* Cs2O3Zn2 (No. 12): ML-r²SCAN static dielectric constant 11.6
* amorphous Si43Mg25La17Al15 oxide: ML-r²SCAN (remark: a learned potential made the glass) estimated gap with tail states 4.36 eV
* CeK2Na2S4 (No. 12): ML-r2SCAN and r2SCAN+rVV10 electronic permittivity 4.29
* Al4N5Ti(100) surface (No. 87): ML-PBEsol work function 3.03 eV
* SrCa4O5 (C2/m), neutral O vacancy, O-rich: ML-r²SCAN formation energy 7.14 eV
* I41/amd YVO4(100)/P-4m2 AlGaAs2(100) [zincblende (110)]: ML-r2SCAN+rVV10 with HSE06 band edges valence offset (film less substrate) -3.92 eV
* NiSi64 (No. 166), Cl interstitial: an ML model of the study of a defect (r2SCAN, against HSE06's band edges) (remark: further charges may be stable) defect's formation energy in mid-gap, under the growth that favours it 3.39 eV
* CdCrFeO5Sn (No. 217): ML-r2SCAN+U bulk modulus 153 GPa
* P63/mmc Pt2B(0001) on I222 Ag2BaSnSe4(010): ML-r2SCAN+rVV10 (remark: this method failed a lab check) work of separation 1.55 J/m²
* Fm-3m PaN(111) on P63/mmc MoSe2(0001): ML-r2SCAN+rVV10 with HSE06 band edges (remark: this method failed a lab check) electron barrier 0.53 eV
* CsPbSe4V (No. 19): ML-r2SCAN+rVV10 electron effective mass 3.6 electron masses
* Cd in Rh at 450 K: ML-r²SCAN free energy of segregation to grain boundaries -0.61 eV
* RuAl(110) on Ti-ended Ti2AlN(0001) (211 MAX structure): ML-r2SCAN+rVV10 (remark: this method failed a lab check) work of separation 5.35 J/m²
* AsGa2Ge9Ta6(001) surface (No. 5): ML-LDA work function 4.55 eV
* Pt3Sn(111) contact to 1L-MoSi2N4: ML-r2SCAN+rVV10 unrelaxed work of separation 0.47 J/m²
* SrNb2N4 (Cmcm), (110) surface: ML-r²SCAN ionization energy 4.48 eV
* non-crystalline Ge24Sb31Se10Te35: ML-r2SCAN+rVV10 (remark: a learned potential made the glass) Young's modulus 26.3 GPa
* La2Mn2O7 (No. 50): ML-r2SCAN+U (remark: without LO-TO splitting) highest zone-center phonon 711 cm⁻¹
* Ag2Ba3Sn3 (No. 63): ML-r²SCAN estimated band gap 0.00 eV
* Al4O8Sn (No. 12), native O interstitial: ML-r2SCAN with HSE06 band edges (remark: further charges may be stable) transition level above valence band (+1/0) 1.37 eV
* BIn2Pd6 (No. 123): ML-r²SCAN formation energy -0.44 eV per atom
* La7O30W7 (No. 148): ML-r2SCAN+U estimated band gap 1.36 eV
* InIrMg(100) surface (No. 14): ML-r²SCAN adsorption energy of O by r2SCAN -0.28 eV
* BMg32Si15 (No. 229): ML-r2SCANh formation energy -0.08 eV per atom